Learned estimates of DFT results for materials that may not exist (not calculations):

La2NSe [P4/nmm] by ML-r2SCAN -> density of electronic states at εF 0.421 per eV per atom
Au6 In10 Mg20 Sr3 [Fmmm] by ML-r2SCAN -> density of electronic states at εF 0.327 per eV per atom
MoNi13Zn2 [I4/mmm] by ML-r2SCAN -> density of electronic states at εF 0.79 per eV per atom
La4SnCBi [Cmcm] by ML-r2SCAN -> density of electronic states at εF 0.554 per eV per atom
Ba2 Ca1 Ga3 Ge2 Si2 [P-4m2] by ML-r2SCAN -> density of electronic states at εF 0.311 per eV per atom
BaMgAg2Au [Imm2] by ML-r2SCAN -> density of electronic states at εF 0.415 per eV per atom
As6 Au3 Se14 Sn8 Ti6 [Fd-3m] by ML-r2SCAN -> density of electronic states at εF 0.269 per eV per atom
Ag2 Cs1 Se2 [I4/mmm] by ML-r2SCAN -> density of electronic states at εF 0.543 per eV per atom
Ba2 Ge3 Pt9 [C2/c] by ML-r2SCAN -> density of electronic states at εF 0.386 per eV per atom
PdCuAu3 [Cm] by ML-r2SCAN -> density of electronic states at εF 0.293 per eV per atom
Ge5 Mn3 Ni24 [R-3m] by ML-r2SCAN -> density of electronic states at εF 0.651 per eV per atom
Pt2 Sm1 Zn4 [P4₂/mnm] by ML-r2SCAN -> density of electronic states at εF 0.353 per eV per atom
RhNiSb2 [P-3m1] by ML-r2SCAN -> density of electronic states at εF 0.494 per eV per atom
Ni1 Pt7 [Fm-3m] by ML-r2SCAN -> density of electronic states at εF 1.40 per eV per atom
Au2 Ta1 [Cmcm] by ML-r2SCAN -> density of electronic states at εF 0.366 per eV per atom
Hf1 In2 Te6 V2 [Imma] by ML-r2SCAN+rVV10 -> density of electronic states at εF 0.282 per eV per atom
As1 N1 S2 Sc4 [P2/m] by ML-r2SCAN+rVV10 -> density of electronic states at εF 0.376 per eV per atom
Ir2 Sn1 Y1 [P4/mmm] by ML-r2SCAN -> density of electronic states at εF 0.367 per eV per atom
Ag1 La4 Ru2 [Cc] by ML-r2SCAN -> density of electronic states at εF 0.604 per eV per atom
In1 Pt2 Sc4 [R-3m] by ML-r2SCAN -> density of electronic states at εF 0.637 per eV per atom
Mg3Zn3Sn4Sb2 [Pc] by ML-r2SCAN -> density of electronic states at εF 0.153 per eV per atom
Ba1 Pd4 Zn8 [I4/mmm] by ML-r2SCAN -> density of electronic states at εF 0.399 per eV per atom
Ga3 In1 Li4 Pt2 Sc1 Sr2 [R3m] by ML-r2SCAN -> density of electronic states at εF 0.466 per eV per atom
As1 Rh1 Y1 [Pnma] by ML-r2SCAN -> density of electronic states at εF 0.602 per eV per atom